Learned estimates of DFT results for materials that may not exist (not calculations).

Within an ML model of a dielectric-dependent hybrid + spin-orbit coupling, AgNbO3/La0.5Bi0.5Al0.25In0.75O3 on a (001) KTaO3 substrate (remark: this method failed a lab check) is found to have a valence band offset (AgNbO3 relative to La0.5Bi0.5Al0.25In0.75O3) of 0.03 eV.
BaTiO3/LaScO3 on a (001) Sr0.5Pb0.5Zr0.25Ti0.75O3 substrate was studied in an ML model of a dielectric-dependent hybrid + spin-orbit coupling (remark: this method failed a lab check), where its valence band offset (BaTiO3 relative to LaScO3) equals 0.25 eV.
Within an ML model of a dielectric-dependent hybrid + spin-orbit coupling, BiAl0.25Sc0.75O3/NaSbO3 on SrHfO3(001) (remark: this method failed a lab check) is found to have a valence band offset (BiAl0.25Sc0.75O3 relative to NaSbO3) of 1.07 eV.
Within an ML model of a dielectric-dependent hybrid + spin-orbit coupling, β-Al0.25In0.25Ga1.5O3/β-Al1.25In0.5Ga0.25O3 on a (010) β-AlIn0.25Ga0.75O3 substrate (remark: this method failed a lab check) is found to have a valence band offset (β-Al0.25In0.25Ga1.5O3 relative to β-Al1.25In0.5Ga0.25O3) of 0.16 eV.
Within an ML model of a dielectric-dependent hybrid + spin-orbit coupling, Sr0.5Pb0.5TiO3/CaZrO3 on KTa0.75Nb0.25O3(001) (remark: this method failed a lab check) is found to have a valence band offset (Sr0.5Pb0.5TiO3 relative to CaZrO3) of 1.44 eV.
Within an ML model of a dielectric-dependent hybrid + spin-orbit coupling, SrSnO3/K0.5Ag0.5Ta0.75Sb0.25O3 on a (001) CaHfO3 substrate (remark: this method failed a lab check) is found to have a valence band offset (SrSnO3 relative to K0.5Ag0.5Ta0.75Sb0.25O3) of -0.62 eV.
Within an ML model of a dielectric-dependent hybrid + spin-orbit coupling, LaScO3/CaTiO3 on a (001) PrScO3 substrate (remark: this method failed a lab check) is found to have a valence band offset (LaScO3 relative to CaTiO3) of -0.20 eV.
Within an ML model of a dielectric-dependent hybrid + spin-orbit coupling, SrSnO3/Sr0.5Pb0.5TiO3 on NdScO3(001) (remark: this method failed a lab check) is found to have a valence band offset (SrSnO3 relative to Sr0.5Pb0.5TiO3) of -1.65 eV.
BaTiO3/CaHf0.25Ti0.75O3 on KTaO3(001) was studied in an ML model of a dielectric-dependent hybrid + spin-orbit coupling (remark: this method failed a lab check), where its valence band offset (BaTiO3 relative to CaHf0.25Ti0.75O3) equals 0.38 eV.
Within an ML model of a dielectric-dependent hybrid + spin-orbit coupling, PbHfO3/PbTiO3 on LaInO3(001) (remark: this method failed a lab check) is found to have a valence band offset (PbHfO3 relative to PbTiO3) of -0.21 eV.
β-Sc0.25In0.25Ga1.5O3/β-Al0.25Ga1.75O3 on β-Ga2O3(001) was studied in an ML model of a dielectric-dependent hybrid + spin-orbit coupling (remark: this method failed a lab check), where its valence band offset (β-Sc0.25In0.25Ga1.5O3 relative to β-Al0.25Ga1.75O3) equals 0.00 eV.
Within an ML model of a dielectric-dependent hybrid + spin-orbit coupling, β-AlGa0.5In0.5O3/β-In0.5Al0.5GaO3 on a (001) β-Ga2O3 substrate (remark: this method failed a lab check) is found to have a valence band offset (β-AlIn0.5Ga0.5O3 relative to β-Al0.5In0.5GaO3) of -0.21 eV.
Within an ML model of a dielectric-dependent hybrid + spin-orbit coupling, BiIn0.5Sc0.5O3/LaScO3 on a (001) BiSc0.5In0.5O3 substrate (remark: this method failed a lab check) is found to have a valence band offset (BiSc0.5In0.5O3 relative to LaScO3) of 0.79 eV.
LaAl0.25Sc0.75O3/PbSnO3 on K0.5Ag0.5SbO3(001) was studied in an ML model of a dielectric-dependent hybrid + spin-orbit coupling (remark: this method failed a lab check), where its valence band offset (LaAl0.25Sc0.75O3 relative to PbSnO3) equals -0.50 eV.
Within an ML model of a dielectric-dependent hybrid + spin-orbit coupling, β-Al0.75Ga1.25O3/β-Al1.5In0.25Ga0.25O3 on β-Al1.25Ga0.75O3(−201) (remark: this method failed a lab check) is found to have a valence band offset (β-Al0.75Ga1.25O3 relative to β-Al1.5In0.25Ga0.25O3) of -0.02 eV.
Within an ML model of a dielectric-dependent hybrid + spin-orbit coupling, β-Al0.75In0.25GaO3/β-Al1.25Ga0.75O3 on β-Al1.25In0.25Ga0.5O3(−201) (remark: this method failed a lab check) is found to have a valence band offset (β-Al0.75In0.25GaO3 relative to β-Al1.25Ga0.75O3) of 0.39 eV.
Within an ML model of a dielectric-dependent hybrid + spin-orbit coupling, LaSc0.5Al0.5O3/KNbO3 on a (001) KTaO3 substrate (remark: this method failed a lab check) is found to have a valence band offset (LaAl0.5Sc0.5O3 relative to KNbO3) of -0.14 eV.
Within an ML model of a dielectric-dependent hybrid + spin-orbit coupling, β-AlGaO3/β-Ga1.75In0.25O3 on a (001) β-Ga2O3 substrate (remark: this method failed a lab check) is found to have a valence band offset (β-AlGaO3 relative to β-In0.25Ga1.75O3) of -0.11 eV.
Within an ML model of a dielectric-dependent hybrid + spin-orbit coupling, PbTi0.5Zr0.5O3/LaIn0.5Sc0.5O3 on a (001) PbZr0.25Sn0.75O3 substrate (remark: this method failed a lab check) is found to have a valence band offset (PbZr0.5Ti0.5O3 relative to LaSc0.5In0.5O3) of 0.89 eV.
BiInO3/KNbO3 on KTa0.75Nb0.25O3(001) was studied in an ML model of a dielectric-dependent hybrid + spin-orbit coupling (remark: this method failed a lab check), where its valence band offset (BiInO3 relative to KNbO3) equals 0.65 eV.
Within an ML model of a dielectric-dependent hybrid + spin-orbit coupling, BaSn0.5Zr0.5O3/SrSnO3 on a (001) Ba0.5Sr0.5Sn0.25Ti0.75O3 substrate (remark: this method failed a lab check) is found to have a valence band offset (BaZr0.5Sn0.5O3 relative to SrSnO3) of 0.19 eV.
Pb0.5Sr0.5SnO3/SrSnO3 on a (001) NdGaO3 substrate was studied in an ML model of a dielectric-dependent hybrid + spin-orbit coupling (remark: this method failed a lab check), where its valence band offset (Sr0.5Pb0.5SnO3 relative to SrSnO3) equals 1.39 eV.
Within an ML model of a dielectric-dependent hybrid + spin-orbit coupling, Ba0.5Ca0.5Zr0.25Sn0.75O3/BaTiO3 on a (001) Ba0.5Pb0.5Sn0.5Ti0.5O3 substrate (remark: this method failed a lab check) is found to have a valence band offset (Ba0.5Ca0.5Zr0.25Sn0.75O3 relative to BaTiO3) of -0.96 eV.
Within an ML model of a dielectric-dependent hybrid + spin-orbit coupling, β-In0.25Ga1.75O3/β-AlIn0.25Ga0.75O3 on β-Al1.25In0.25Ga0.5O3(001) (remark: this method failed a lab check) is found to have a valence band offset (β-In0.25Ga1.75O3 relative to β-AlIn0.25Ga0.75O3) of 0.16 eV.
KTaO3/AgNbO3 on a (001) NdGaO3 substrate was studied in an ML model of a dielectric-dependent hybrid + spin-orbit coupling (remark: this method failed a lab check), where its valence band offset (KTaO3 relative to AgNbO3) equals -1.20 eV.
Ag0.5K0.5NbO3/KNbO3 on a (001) CaSnO3 substrate was studied in an ML model of a dielectric-dependent hybrid + spin-orbit coupling (remark: this method failed a lab check), where its valence band offset (K0.5Ag0.5NbO3 relative to KNbO3) equals 0.38 eV.
Within an ML model of a dielectric-dependent hybrid + spin-orbit coupling, Ba0.5Sr0.5HfO3/Ba0.5Sr0.5Hf0.75Ti0.25O3 on NdScO3(001) (remark: this method failed a lab check) is found to have a valence band offset (Ba0.5Sr0.5HfO3 relative to Ba0.5Sr0.5Hf0.75Ti0.25O3) of -0.17 eV.
Within an ML model of a dielectric-dependent hybrid + spin-orbit coupling, β-In0.25Ga1.75O3/β-AlIn0.25Ga0.75O3 on β-Ga2O3(−201) (remark: this method failed a lab check) is found to have a valence band offset (β-In0.25Ga1.75O3 relative to β-AlIn0.25Ga0.75O3) of 0.20 eV.
SrZrO3/Y0.5La0.5LuO3 on a (001) LaAlO3 substrate was studied in an ML model of a dielectric-dependent hybrid + spin-orbit coupling (remark: this method failed a lab check), where its valence band offset (SrZrO3 relative to La0.5Y0.5LuO3) equals -1.04 eV.
Within an ML model of a dielectric-dependent hybrid + spin-orbit coupling, CaSn0.5Ti0.5O3/KNbO3 on SrTiO3(001) (remark: this method failed a lab check) is found to have a valence band offset (CaSn0.5Ti0.5O3 relative to KNbO3) of -0.42 eV.
BaHf0.75Ge0.25O3/K0.5Na0.5NbO3 on PbHf0.25Sn0.75O3(001) was studied in an ML model of a dielectric-dependent hybrid + spin-orbit coupling (remark: this method failed a lab check), where its valence band offset (BaHf0.75Ge0.25O3 relative to K0.5Na0.5NbO3) equals -0.52 eV.
Within an ML model of a dielectric-dependent hybrid + spin-orbit coupling, PbSnO3/BaTi0.75Hf0.25O3 on a (001) SrZr0.75Sn0.25O3 substrate (remark: this method failed a lab check) is found to have a valence band offset (PbSnO3 relative to BaHf0.25Ti0.75O3) of 0.38 eV.